Predictions of a model fitted to DFT for known or invented materials (not simulated directly):

Calculations on amorphous Ta22.1Ca11.4O66.6 with ML-r²SCAN (remark: a learned potential made the glass) yield a static dielectric constant ε_0 of 16.3.
Calculations on a (102) slab of CuMnF4 [#14] with ML-r2SCAN+rVV10 yield an ionisation energy of 6.42 eV.
With ML-r²SCAN, we obtain for ZrTi2TaN4 [#123] an E_f of -1.71 eV per atom.
With ML-r²SCAN, we obtain for a neutral platinum monovacancy (V_{Pt}) in PtAg2Pd3 [#123] (at the Pt-rich extreme) an E_form of 1.04 eV.
With ML-r²SCAN, we obtain for a-HfSiO4 covered by crystalline NbWC2, with 2 O/nm² at the interface (remark: a learned potential made the glass; this method failed a lab check) an eWF of 5.35 eV.
With ML-r²SCAN, we obtain for the In–Ag antisite pair in Zn3In8Ag [#225] (charge: 0) a site-exchange energy for two neighboring atoms of 0.33 eV.
Calculations on an a-N0.7Tm0.3O2.2/4H-SiC stack with ML-r2SCAN with hybrid band edges (remark: a learned potential made the glass; this method failed a lab check; 4f levels left out) yield an electron barrier from the semiconductor into the insulator of 1.37 eV.
Calculations on amorphous In19Sn13.1Si4.4O63.5 with ML-r2SCAN+rVV10 (remark: a learned potential made the glass) yield a modulus of elasticity of 109 GPa.
Calculations on the (10-12) surface of AgScO2 [P-3m1] with ML-r²SCAN yield an ionisation energy of 5.09 eV.
Calculations on the GaSb/In0.875Al0.125As0.9375Sb0.0625 heterojunction (substrate: InAs0.8125Sb0.1875(001)) with ML-HSE06 + spin-orbit coupling (remark: this method failed a lab check) yield a hole barrier from the first layer into the second layer of 0.51 eV.
Calculations on a (101) slab of Ca5Ag2Au [#140] with ML-r²SCAN yield a WF of 2.82 eV.
Calculations on a (001) slab of V2IrSb2 [#58] with ML-r²SCAN yield a WF of 4.54 eV.
Calculations on scandium bromide (ScBr3) [#167] with ML-HSE yield an electronic dielectric constant of 4.00.
With ML-r²SCAN, we obtain for Mn16Cu4CO [#8] an estimated band gap E_g of 0.00 eV.
With ML-r²SCAN, we obtain for a dilute Cu impurity in zirconium (Zr) [#194] a solution energy referenced to the solute's elemental chemical potential of 0.58 eV.
With ML-r²SCAN, we obtain for amorphous In24.5Sn7.1Zn4.3Bi3.6O60.6 (remark: a learned potential made the glass) a static dielectric constant ε_0 of 16.9.
Calculations on a (10-12) slab of thallium(III) bromide (TlBr3) [#165] with ML-r2SCAN+rVV10 yield a surface energy per unit area of 0.16 J m⁻².
Calculations on a (010) slab of CaMg2Ag [#63] with ML-r²SCAN yield a ΔE_H* (r2SCAN) of -0.42 eV.
Calculations on a (121) slab of Tl2Fe3S4 [#72] with ML-r²SCAN yield a surface energy per unit area of 0.33 J m⁻².
Calculations on the Ga0.625Al0.375P/ZnS heterojunction (substrate: ZnS0.5Se0.5(001)) with ML-HSE06 + spin-orbit coupling (remark: this method failed a lab check) yield a hole barrier from the first layer into the second layer of 0.91 eV.
Calculations on Ag2CrTe4 [#74] with ML-r2SCAN+rVV10 yield an ω_p of 2.76 eV.
Calculations on a neutral silver monovacancy (V_{Ag}) in KAgSe2 [#129] (at the Ag-rich extreme) with ML-r2SCAN+rVV10 yield an E_form of 0.71 eV.
Calculations on an AuAl2 contact on InGaP2(110) with ML-r2SCAN with HSE06 band edges (remark: this method failed a lab check) yield an n-type barrier height of 0.89 eV.
Calculations on the Al0.75Ga0.25As0.625Sb0.375/In0.5Al0.3125Ga0.1875As0.8125P0.1875 heterojunction (substrate: In0.5625Ga0.4375As(110)) with ML-HSE06 + spin-orbit coupling (remark: this method failed a lab check) yield an electron barrier from the first layer into the second layer of -0.64 eV.